Predictions of a model fitted to DFT for real and hypothetical materials

melt-quenched amorphous Te0.59Nb0.18Ti0.12Ta0.11O2.145 by ML-r2SCAN+rVV10 (remark: a learned potential made the glass) => E 60 GPa